Learned estimates of DFT results for known or invented materials (not simulated directly)

Compound & Space group & System & Theory & Remark & Result \\
\hline
rhombohedral octalithium plumbate & R-3 & Pd_Li & ML-r2SCAN with HSE06 band edges & further charges may be stable & E(0/1-) - E_VBM 3.1 eV \\
orthorhombic Cl10 Cs1 Na9 & Fdd2 & - & ML-r2SCAN+rVV10 & - & B0 23 GPa \\
cubic F6 H8 In1 N2 Na1 & Fm-3m & - & ML-r2SCAN & - & effective mass of electrons 0.6 m_e \\
film of cubic PdCu3 (110) on 4H SiC (0001)B, lattice match 3 & - & - & ML-r2SCAN+rVV10 with HSE06 band edges & this method failed a lab check & electron barrier height 1.6 eV \\
Ba2Sc2O5 & Ima2 & neutral O vacancy, O-rich & ML-r2SCAN & - & E_f 6.2 eV \\
tetragonal Au2 Pt1 & I4/mmm & (0 0 1) slab & an ML model of the study of adsorption in HSE06 (starting from r2SCAN's structures) & - & ΔE_H* (HSE06) 0.0 eV \\
In0.5625Al0.4375As/In0.6875Al0.3125As grown on GaAs0.25Sb0.75(001) & - & - & ML-HSE06 with spin–orbit coupling & this method failed a lab check & conduction band offset (second layer relative to the first layer) -0.2 eV \\
tetragonal Cr2 O5 W1 & P4/mmm & - & ML-r2SCAN & - & predicted bandgap 0.0 eV \\
ZnSb2SnC4 & Pc & - & ML-r2SCAN & - & shear modulus of elasticity 82 GPa \\
La2SiGeRh2 & P4/nmm & - & ML-r2SCAN & - & predicted bandgap 0.0 eV \\
tetragonal Ge2 Hf2 Se1 Te1 & P4mm & (1 0 2) slab & ML-r2SCAN+rVV10 & - & specific surface energy 1.0 J/m2 \\
CuMgAlNbO6 & R3 & - & ML-HSE06 & - & ε(0) 18 \\
orthorhombic F4 Ge1 Rb2 & Pnma & (1 0 0) slab & ML-r2SCAN+rVV10 & - & ionisation energy 5.2 eV \\
TiB2/CdTe (001) stack & - & - & ML-r2SCAN with HSE06 band edges & this method failed a lab check & electron barrier height 0.4 eV \\
Cu2InGaTe2Se2 & C2 & Mg on In's site & ML-HSE06 & further charges may be stable & E(0/1-) - E_VBM 0.0 eV \\
orthorhombic Ni1 O6 Si1 Y2 & Pnma & - & ML-r2SCAN+U & - & B0 162 GPa \\